Al4Be3Ge14Te17 in P3m1 by ML-r2SCAN -> electronic permittivity by r2SCAN 13
GaLiSe3Zn in Cm, V_{Li} migration, ion charge: 1, path: the easiest by ML-r2SCAN+rVV10 on a learned potential's paths -> migration barrier 0.7 eV
R-3c Ga2O3(01-12) on Ibam Ba2ZnSb2(110) by ML-r2SCAN+rVV10 with HSE06 band edges -> valence offset (film less substrate) -4.0 eV
Ti18.5Zr14.2La5.8O36.3N25.2 glass by ML-r2SCAN with HSE06's shift (remark: a learned potential made the glass; this method failed a lab check) -> estimated Tauc gap 3.1 eV
BaSr2O3 in P-3m1, F on O's site by ML-HSE06 (remark: further charges may be stable) -> transition level above valence band (+1/0) 4.1 eV
N:H glass (5 at.% H, 2.555 g/cc) by ML-r2SCAN+rVV10 (remark: a learned potential made the glass) -> Young's modulus 207 GPa
Nb2O5S in P-421c, (110) surface by ML-r2SCAN -> ionization energy 5.7 eV
PdPt3S8 in R-3m by ML-r2SCAN -> estimated band gap 0.8 eV
Ag2BaSe2 in Pnma, (011) surface by ML-r2SCAN+rVV10 -> ionization energy 4.4 eV
interface of Al0.1875Ga0.8125As0.9375Sb0.0625 with Al0.9375Ga0.0625As0.625P0.375, (110) orientation, at the in-plane lattice constant of GaAs by ML-HSE06 with spin–orbit coupling (remark: this method failed a lab check) -> electron barrier from the first layer into the second -0.1 eV
Sb(0001) on KBr(001) (rock salt structure) by ML-r2SCAN+rVV10 (remark: this method failed a lab check) -> work of separation 0.2 J/m²
Rh2TaZn in P4/mmm by ML-r2SCAN -> shear modulus 86 GPa